- GeS$_3$Sb$_3$Y$_8$ in R$\bar{3}$m: ML-r²SCAN interband contribution to ε$_2$ at 1.25 eV 8
- BiGaIr2S6 in P21/m: ML-r²SCAN and HSE06 ε$_{ion}$ 5